ML-r2SCAN predicts that KNaTmF₅ (P2₁/c, No. 14) (evaluated at temperature T = 300 K) has a median mean free path of heat carriers of 15 nm.

ML-OFR2 gives MoNi₃ (Pm3̄m, No. 221) a DOS at the Fermi level of 1.3 per eV per atom.

ML-r2SCAN gives Y₄Ti₆Ag₇Au₉ (P3̄m1, No. 164) a CIE L* of 78.

ML-r²SCAN shifted to the HSE06 gap predicts that Y₄Hg₃F₁₈ (I4̄3m, No. 217) has a refractive index at 589 nm of 1.6.